- Hg8Cd3RuTe12 in P1: ML-r2SCAN+rVV10 shear modulus 12.2 GPa
- AsPd6Sr2 in Fm-3m: ML-r²SCAN shear modulus 21.7 GPa
- In2Se12Tl3Y3 in Cmc2_1: ML-r2SCAN+rVV10 shear modulus 16.0 GPa
- Mg2Ni2O2Pd6W in Cmcm: ML-r2SCAN+U shear modulus 58 GPa